Estimates, from a fitted model

Columns: ML-estimated elastic constant C11 [GPa]; ML-estimated Debye temperature [K]; ML-estimated melting point [K]; ML-estimated total thermal conductivity [W m⁻¹ K⁻¹]
SrH2O2 87 337 1000 8.1
ZrCoAl 208 407 1700 10.9
Cs2SeI6 17.4 103 710 0.416
KNb2I11 16.8 107 640 0.53
Au2Ni6In3Mn3Ti 182 264 1300 11.0
Al0.98Au0.02 (Fm-3m) 116 424 920 143
CuAg5 134 238 1200 360
Rb2SeBr6 22.1 138 880 0.56